Machine-learning estimates for materials that may not exist (not calculations)

Formula	Functional	Remark	Conduction band discontinuity ΔEc (positive if higher in the second layer) [eV]
interface of MgS with GaPSb (Sb fraction 0.375) on a (110) GaAs substrate	ML-HSE06 + spin-orbit coupling	this method failed a lab check	-0.3
Al0.1875Ga0.8125As0.25P0.75/AlAs0.4375Sb0.5625 on InP(110)	ML-HSE06 + spin-orbit coupling	this method failed a lab check	0.5
In0.1875Ga0.8125P/GaAs on AlP0.8125Sb0.1875(110)	ML-HSE06 + spin-orbit coupling	this method failed a lab check	-0.2
interface of InAlAs (In fraction 0.125) with GaSb on a (110) In₀.₃Ga₀.₇As substrate	ML-HSE06 + spin-orbit coupling	this method failed a lab check	-0.1
interface of CdSe with GaAsSb (Sb fraction 0.8125) on a (001) GaSb substrate	ML-HSE06 + spin-orbit coupling	this method failed a lab check	0.4
interface of AlGaAs (Al fraction 0.75) with MgS on a (110) InP substrate	ML-HSE06 + spin-orbit coupling	this method failed a lab check	0.1
In0.375Ga0.625As0.875Sb0.125/In0.625Al0.0625Ga0.3125As0.625P0.375 on In0.625Al0.0625Ga0.3125As0.625P0.375(001)	ML-HSE06 + spin-orbit coupling	this method failed a lab check	0.1
interface of AlGaSb (Al fraction 0.75) with MgSe on a (001) GaSb substrate	ML-HSE06 + spin-orbit coupling	this method failed a lab check	-0.3